a-Nb59B28Mo13 by ML-r²SCAN (remark: a learned potential made the glass; the modulus is about 15% above a fully relaxed glass's) -> Young's modulus 189 GPa
amorphous Ta74Ni9Si17 by ML-r²SCAN (remark: a learned potential made the glass; the modulus is about 15% above a fully relaxed glass's) -> Young's modulus 173 GPa